Surrogate-model predictions

crystal, case, method, remark, result
zinc-blende GaSb, Al_Ga-Mg_Ga pair, ML-estimated HSE06, -, pair binding energy at total charge -1 -0.01 eV
baddeleyite-type HfO2, In on Hf's site next to interstitial Cr, ML-estimated HSE06, shallow levels aren't counted, +2/+1 charge-state transition energy above the VBM 2.45 eV